Machine-learning estimates for materials that may not exist (not first-principles results)

ML-HSE06 gives hexagonal Mg1 N3 Ti2 (P63/mcm, no. 193) an estimated energy band gap of 0.00 eV. ML-HSE06 gives KCu2SiS2F3 (P2) an estimated energy band gap of 2.81 eV. ML-HSE06 predicts that Mg4(GeN2)N2 (Pnma) has an estimated energy band gap of 2.87 eV. ML-HSE06 gives tetragonal F4 Pb1 Pd1 (I4/mcm, no. 140) an estimated energy band gap of 3.16 eV. ML-HSE06 predicts that tetragonal Ba1 F1 K1 Te1 (P4/nmm, no. 129) has an estimated energy band gap of 3.13 eV. ML-HSE06 predicts that Zr3Ru3W2Si (P-62m) has an estimated energy band gap of 0.00 eV. ML-HSE06 predicts that monoclinic Fe1 Li4 O6 Si1 (C2, no. 5) has an estimated energy band gap of 1.68 eV. ML-HSE06 predicts that tetragonal Ac1 As1 Ba4 S4 (I4/m, no. 87) has an estimated energy band gap of 1.38 eV. ML-DD-r2SCANH with spin-orbit coupling gives triclinic Mo2 O14 Sb2 W1 (P-1, no. 2) an estimated energy band gap of 3.91 eV. ML-HSE06 gives monoclinic Be3 Na1 Rb1 S2 Se2 (Pc, no. 7) an estimated energy band gap of 4.10 eV. ML-G0W0 with spin-orbit coupling predicts that tetragonal Bi2 Na2 O12 Sn1 Ti3 (P4, no. 75) has an estimated energy band gap of 4.07 eV. ML-HSE06 gives tetragonal Br1 F4 N1 Po1 Re1 (I4mm, no. 107) an estimated energy band gap of 2.03 eV. ML-HSE06 predicts that triclinic Cr1 Cu1 Mg3 S3 Se2 (P-1, no. 2) has an estimated energy band gap of 1.43 eV. ML-HSE06 predicts that K2CCl6 (Fm-3m) has an estimated energy band gap of 3.36 eV. ML-PBE0 predicts that RbTlEr4Ta2W4S24 (P21) (remark: 4f levels left out) has an estimated energy band gap of 3.14 eV. ML-HSE06 gives monoclinic Co1 O6 Ru1 V1 (P2, no. 3) an estimated energy band gap of 1.40 eV.